Surrogate-model predictions

At the estimated r2SCAN+rVV10 level, the cubic InAs(110)/stannite-type Cu<sub>2</sub>CdGeTe<sub>4</sub>(001) interface shows a work of separation of 0.5 J/m2.
At the estimated r2SCAN+rVV10 level, the tetragonal CuAu(110)/rhombohedral Bi(01-12) interface shows a work of separation of 1.6 J/m2.
According to estimated r2SCAN+rVV10, the CrSi2-type NbGe<sub>2</sub>(10-10)/orthorhombic TiSi(210) interface has a work of separation of 2.6 J/m2.
According to estimated r2SCAN+rVV10, TiN(001)/Pd<sub>2</sub>Si(10−11) (remark: this method has passed no lab check, and failed one on pairs that react) has a work of separation of 1.6 J/m2.
At the estimated r2SCAN+rVV10 level, the CsCl-type VTc(100)/cubic PbTe(110) interface (remark: this method failed a lab check: work of separation) shows a work of separation of 2.2 J/m2.
At the estimated r2SCAN+rVV10 level, the orthorhombic Sr<sub>2</sub>Nb<sub>2</sub>O<sub>7</sub>(010)/orthorhombic Sc<sub>2</sub>Te<sub>3</sub>(001) interface shows a work of separation of 0.7 J/m2.
At the estimated r2SCAN+rVV10 level, the monoclinic InTaO<sub>4</sub>(010)/hexagonal Na<sub>3</sub>Sb(10-10) interface shows a work of separation of 1 J/m2.
At the estimated r2SCAN+rVV10 level, the tetragonal Nb<sub>5</sub>Ge<sub>3</sub>(110)/cubic TbHg(110) interface shows a work of separation of 2.9 J/m2.
According to estimated r2SCAN+rVV10, the rhombohedral Pt<sub>2</sub>Te<sub>3</sub>(0001)/hexagonal Sc<sub>5</sub>Si<sub>3</sub>(0001) interface has a work of separation of 1.7 J/m2.
According to estimated r2SCAN+rVV10, the cubic BaMoO<sub>3</sub>(100)/cubic NiAl(110) interface has a work of separation of 2 J/m2.
According to estimated r2SCAN+rVV10, P63/mmc Be(0001) on F-43m ScPtSb(110) (remark: this method failed a lab check: work of separation) has a work of separation of 2.1 J/m2.
According to estimated r2SCAN+rVV10, the hexagonal Co(0001)/tetragonal CuGaSe<sub>2</sub>(101) interface (remark: this method failed a lab check: work of separation) has a work of separation of 1.8 J/m2.
At the estimated r2SCAN+rVV10 level, I-42d ZnSnAs2(100) on Pm-3m BaSnO3(100) shows a work of separation of 1.3 J/m2.
According to estimated r2SCAN+rVV10, the cubic YH<sub>2</sub>(111)/tetragonal CuGaS<sub>2</sub>(101) interface (remark: this method failed a lab check: work of separation) has a work of separation of 1.5 J/m2.
According to estimated r2SCAN+rVV10, the MgCu2-type YPt<sub>2</sub>(110)/TaN(10-10) [P-62m] interface has a work of separation of 3.6 J/m2.
At the estimated r2SCAN+rVV10 level, Sc(0001)/YTaO<sub>4</sub>(010) (remark: this method failed a lab check: a work of adhesion's change between two substrates) shows a work of separation of 1.7 J/m2.